Learned estimates of DFT results for possibly hypothetical materials (not first-principles results).

cubic CoSi(100) on top of spinel MgSc2S4(100), coincidence cell 2 | ML-r2SCAN+rVV10 with HSE06 band edges (remark: this method failed a lab check) | n-type barrier height: 0.54 eV
diamond(001) with a V3Si overlayer | ML-DFT-r2SCAN | interface energy: 3.54 J/m^2
a-S-Te-Ge-Sb (22 at.% Te, 6 at.% Ge and 4 at.% Sb, balance S) | ML-r2SCAN+rVV10 (remark: a learned potential made the glass) | density: 3.38 g/cm^3
Cl9Nb6O (P-1, No. 2) | ML-r2SCAN+rVV10 | effective mass (holes): 7.1 mₑ
D03 Fe3Si(110) deposited on orthorhombic CaSnO3(001) | ML-r2SCAN+rVV10 (remark: this method failed a lab check) | ideal work of separation: 2.22 J/m^2
I4NaO12Y (Cc, No. 9), C on the O site | ML-r2SCAN with HSE06 band edges (remark: further charges may be stable) | (+/0) level relative to the valence band maximum: 2.79 eV
AgFSeSr (P4/nmm, No. 129), Se-on-F antisite defect | ML-r2SCAN with HSE06 band edges (remark: further charges may be stable) | acceptor ionization energy (0/-): 0.60 eV
Ge2O7Sc2 (C2/c, No. 15) | ML-r2SCANh | low-frequency dielectric constant: 10.6
YTaO4 (yttrium tantalum oxide) (P2/c, No. 13), Mo on the Ta site | an ML model of the study of a defect (r2SCAN, against HSE06's band edges) (remark: further charges may be stable) | defect formation energy for a midgap Fermi level, minimized over the allowed atomic chemical potentials: -0.22 eV
TiS2 (titanium sulfide) (P42/mnm, No. 136) | ML-DFT-r2SCAN | average linear thermal expansivity at room temperature: 15.6 ×10⁻⁶ K⁻¹
GaAs(110) with a Ca2N overlayer | ML-r2SCAN with HSE06 band edges (remark: this method failed a lab check) | n-type barrier height: 0.57 eV
Ca2SnO4 (calcium tin oxide) (Pbam, No. 55) | ML-DFT-HSE06 | predicted electronic band gap: 4.48 eV
Cu2SSe (I-42d, No. 122) | ML-DFT-r2SCAN | formation enthalpy: -0.23 eV per atom
Ba2InPaO6 (barium indium protactinium oxide) (R-3, No. 148) | ML-DFT-r2SCAN | predicted electronic band gap: 3.75 eV
K17Te8S23 (P-3) | ML-r2SCAN+rVV10 (remark: without LO-TO splitting) | highest-frequency Γ mode without LO–TO splitting: 413 cm⁻¹
SrGa2O4 (Pnma), at 300 K | ML-DFT-r2SCAN | lattice thermal conductivity κ_pure of isotopically pure material: 6.6 W/m·K
Ba7Nb7Fe9Ge3 (barium niobium iron germanide) (P-4m2, No. 115) | ML-DFT-PBEsol | K0: 41.5 GPa
Cd2ZnSe3 (Imm2), Sm on Cd's site | ML-r2SCAN+rVV10 with HSE06 band edges (remark: further charges may be stable; 4f levels left out) | (+/0) level relative to the valence band maximum: 1.70 eV
amorphous silicon tungsten zirconium oxide (W/(Si+W+Zr) = 0.37, Zr/(Si+W+Zr) = 0.17) | ML-r2SCAN with HSE06's shift (remark: a learned potential made the glass; this method failed a lab check) | predicted optical band gap Eg from the Tauc plot: 4.43 eV
amorphous germanium scandium tantalum oxide (Sc/(Ge+Sc+Ta) = 0.39, Ta/(Ge+Sc+Ta) = 0.08) | ML-DFT-HSE06 (remark: a learned potential made the glass) | predicted band gap (tail states included): 4.90 eV
MgBaTe2 (magnesium barium telluride) (Pmn21, No. 31), (010) facet, from the bulk band edges | ML-r2SCAN+rVV10 | ionization energy: 5.06 eV
Hf8N2O (C2/m, No. 12), (010) facet | ML-DFT-r2SCAN | E_surf: 2.14 J/m^2
Fm-3m ScSb(100) on Fm-3m Co2FeAl(100) | ML-r2SCAN+rVV10 (remark: this method failed a lab check) | ideal work of separation: 2.88 J/m^2
a-SiO1.71N0.19/InGaP2 gate stack | ML-r2SCAN with hybrid band edges (remark: a learned potential made the glass; this method failed a lab check) | conduction band offset (Si1O1.71N0.19 relative to InGaP2): 3.77 eV